{"compound": "RhAu4In5", "space_group": "P4/mmm", "method": "ML-r²SCAN", "negative of the ratio of the real to the imaginary part of the permittivity at 633 nm": 1.07}
{"compound": "ordered LaCo2Si0.5Ge1.5", "space_group": "P-4m2, tetragonal", "method": "ML-r²SCAN", "negative of the ratio of the real to the imaginary part of the permittivity at 633 nm": 0.04}
{"compound": "Ca6Rh2Ag", "space_group": "Immm, orthorhombic", "method": "ML-r²SCAN", "negative of the ratio of the real to the imaginary part of the permittivity at 633 nm": 0.46}
{"compound": "SrAu10In", "space_group": "Pmmm, orthorhombic", "method": "ML-r²SCAN", "negative of the ratio of the real to the imaginary part of the permittivity at 633 nm": 0.64}
{"compound": "Zn2Ir3PtZr4", "space_group": "P-4m2, tetragonal", "method": "ML-r²SCAN", "negative of the ratio of the real to the imaginary part of the permittivity at 633 nm": 0.01}
{"compound": "Nb2PTe2", "space_group": "R-3m, rhombohedral", "method": "ML-r2SCAN+rVV10", "negative of the ratio of the real to the imaginary part of the permittivity at 633 nm": 0.00}
{"compound": "Ca3V2ReAl2", "space_group": "C2, monoclinic", "method": "ML-r²SCAN", "negative of the ratio of the real to the imaginary part of the permittivity at 633 nm": 0.10}
{"compound": "Zr5RuAl2", "space_group": "Pbam, orthorhombic", "method": "ML-r²SCAN", "negative of the ratio of the real to the imaginary part of the permittivity at 633 nm": 0.04}
{"compound": "Al2MoRh9", "space_group": "P4/mmm, tetragonal", "method": "ML-r²SCAN", "negative of the ratio of the real to the imaginary part of the permittivity at 633 nm": 0.29}
{"compound": "NbMn2Co3", "space_group": "Cmmm, orthorhombic", "method": "ML-r²SCAN", "negative of the ratio of the real to the imaginary part of the permittivity at 633 nm": 0.00}
{"compound": "Sc3TeP2Se", "space_group": "C2/m, monoclinic", "method": "ML-r²SCAN", "negative of the ratio of the real to the imaginary part of the permittivity at 633 nm": 0.03}
{"compound": "ordered Mg2RhIn0.5Al0.5", "space_group": "P-6m2, hexagonal", "method": "ML-r²SCAN", "negative of the ratio of the real to the imaginary part of the permittivity at 633 nm": 0.21}